Machine-learning estimates, not calculations

crystal	symmetry	system	functional	kinetic barrier to long-range diffusion [eV]
SiC	P63mc	Na hopping via vacancies, 4H, on C's site, paired with a vacancy of C, charge +1	estimated r2SCAN	4.63